Predictions of a model fitted to DFT for known or invented materials (not calculations)

Crystal	Space group	Method	Formation energy per atom [eV/atom]
Cu2CdGeTeSe3	Cm	ML-DFT (r2SCAN)	-0.36